Predictions of a model fitted to DFT for real and hypothetical materials (not simulated directly).

* C14H10N4S2 (P21/c): ML-r2SCAN+rVV10 hole eff. mass 5.7 m₀
* MgSiN2(010)/Sr3GaN3(0001) interface: ML-r2SCAN+rVV10 with HSE06 band edges valence band discontinuity ΔEv (positive if higher in MgSiN2) -0.47 eV
* amorphous Sb–Te–Se (51 at.% Sb, 28 at.% Te and 21 at.% Se): ML-r2SCAN with HSE06's shift (remark: a learned potential made the glass; this method failed a lab check) predicted Eg (Tauc) 0.59 eV
* rhombohedral Ac2Ni15O32 (R-3): ML-DFT (r2SCAN) (remark: without LO-TO splitting) highest-frequency Γ mode without LO–TO splitting 757 cm^-1